Approximate values from a learned model for materials that may not exist

When the Hf impurity in HCP Co at T = 900 K is calculated with ML-r²SCAN, the free energy of grain boundary segregation is -0.65 eV.

We ran ML-r²SCAN, quasi-harmonic to first order on Zn2PbSiAs4 (I-4) and found that its direction-averaged linear expansion coefficient αL(300 K) computed with the r2SCAN functional is 7.4 ppm/K.

We ran ML-r²SCAN on a dilute Ti solute in Ru (P63/mmc) and found that its enthalpy of dissolution of the solute from its elemental form is -1.09 eV.

When As2Fr2InLi (Ibam, no. 72) is calculated with ML-r²SCAN+rVV10, the formation energy from the elements is -0.69 eV per atom.

When Al replacing Be in AsBe2P3Si2 (C2, no. 5) is calculated with ML-r²SCAN with HSE06 band edges (remark: further charges may be stable), the (+/0) charge transition level above the VBM is 1.63 eV.

We ran ML-r²SCAN on the tantalum–silicon anti-site defect pair in SiTa3 (Pm-3n, no. 223) (charge: 0) and found that its site-exchange energy for two neighboring atoms is 0.69 eV.

We ran ML-r²SCAN on N9Sc2W3Y (R-3, no. 148) (remark: without LO-TO splitting) and found that its highest optical phonon frequency at Γ is 954 cm⁻¹.

When the InAlAs (68.75% In)/In0.4375Al0.5625As0.875Sb0.125 interface, strained to InP (001) is calculated with ML-HSE06 + SOC (remark: this method failed a lab check), the conduction-band edge of In0.4375Al0.5625As0.875Sb0.125 above that of In0.6875Al0.3125As is 0.32 eV.

We ran ML-r²SCAN+rVV10 on BiAlSe3 (R3m) and found that its average lattice thermal conductivity κL at room temperature without isotope scattering (Boltzmann transport equation, r2SCAN) is 2.29 W/(m·K).

When Ca and Br on each other's sites in Ca2FeO3Br (P4/nmm) (charge: 0) is calculated with ML-r²SCAN+U, the site-exchange energy for two neighboring atoms is 5.94 eV.

We ran ML-r²SCAN on SiO2/HfO2 (amorphous, oxide dipole layer with Tc/Ti = 50/50) (remark: a learned potential made the glass; this method failed a lab check; the HfO2 is largely crystalline) and found that its ΔVth is -0.215 V.

When a (221)-oriented surface of AcPb3 (Pm-3m, no. 221) is calculated with ML-r²SCAN, the γ_surf is 0.55 J m⁻².

When amorphous Mg0.38Na0.32Si0.3O1.14 is calculated with ML-r²SCAN with HSE06's shift (remark: a learned potential made the glass; this method failed a lab check), the predicted band gap energy by the Tauc method is 5.02 eV.

When Cmcm Sr3Sn2O7(100) on Fm-3m SnTe(100) is calculated with ML-r²SCAN+rVV10 (remark: this method failed a lab check), the work of separation W_sep is 0.58 J m⁻².

When amorphous Sn0.7W0.16Si0.14O2.16 is calculated with ML-r²SCAN+rVV10 (remark: a learned potential made the glass), the modulus of elasticity is 95 GPa.

We ran ML-r²SCAN on a (11-1)-oriented surface of Nb3Si2V3 (Cm, no. 8) and found that its vacuum work function is 3.91 eV.

We ran ML-HSE on N6O27W4Zn3 (P2/c, no. 13) and found that its high-frequency relative permittivity is 3.17.

We ran ML-r²SCAN with HSE06 band edges on a native Ag interstitial in Ag3AsO4 (R3c, no. 161) (remark: further charges may be stable) and found that its (+/0) charge transition level above the VBM is 1.40 eV.

When a (001)-oriented surface of MoO5Zr (Pnma, no. 62) (from the bulk band edges) is calculated with ML-r²SCAN, the VBM depth below vacuum is 8.79 eV.

When Pd2Ta (Immm, no. 71) is calculated with ML-r²SCAN, quasi-harmonic to first order, the direction-averaged linear expansion coefficient αL(300 K) computed with the r2SCAN functional is 9.1 ppm/K.

We ran ML-r²SCAN+rVV10 on an orthorhombic Ta5B6(010)/cubic CuAu3(111) stack (remark: this method failed a lab check) and found that its work of separation W_sep is 3.56 J m⁻².

When P-3m1 Ho2O2Se(0001) on Fd-3m La2Sn2O7(100) is calculated with ML-r²SCAN+rVV10 with HSE06 band edges (remark: 4f levels left out), the valence-band edge of Ho2O2Se above that of La2Sn2O7 is 2.39 eV.

When the AlAsP (31.25% P)/InAlP (93.75% In) interface, strained to InAs (110) is calculated with ML-HSE06 + SOC (remark: this method failed a lab check), the conduction-band edge of In0.9375Al0.0625P above that of AlAs0.6875P0.3125 is -0.25 eV.

We ran an ML model of a dielectric-dependent hybrid + SOC on β-Al0.75Ga1.25O3/β-Al1.5Ga0.5O3 on β-Al1.5In0.25Ga0.25O3(010) (remark: this method failed a lab check) and found that its valence-band edge of β-Al0.75Ga1.25O3 above that of β-Al1.5Ga0.5O3 is 0.17 eV.

When amorphous Zr60Ta24Hf13Mg3 oxide is calculated with ML-r²SCAN with HSE06's shift (remark: a learned potential made the glass; this method failed a lab check), the predicted band gap energy by the Tauc method is 4.92 eV.

We ran ML-r²SCAN+rVV10 with HSE06 band edges on In(101) on Li3PO4(010) (lithiophosphate structure) and found that its n-type Schottky barrier is 4.13 eV.

When amorphous HfSiO4 with a Tc metal gate, interfacial oxygen 7 nm⁻² is calculated with ML-r²SCAN (remark: a learned potential made the glass), the work of separation with slabs frozen at the interface geometry is 1.40 J m⁻².

We ran ML-r²SCAN+U+rVV10 on Cu2VO3 (P-1) and found that its bulk modulus B0 is 124 GPa.

We ran ML-r²SCAN on As2La6NO2 (P-1, no. 2) and found that its shear modulus is 37.9 GPa.

We ran ML-r²SCAN on AgIr3Si4Sr2 (P-4m2, no. 115) and found that its formation energy from the elements is -0.67 eV per atom.

When a (001)-oriented surface of CuIn5S4Se4 (P-42m, no. 111) (from the bulk band edges) is calculated with ML-r²SCAN+rVV10, the VBM depth below vacuum is 5.70 eV.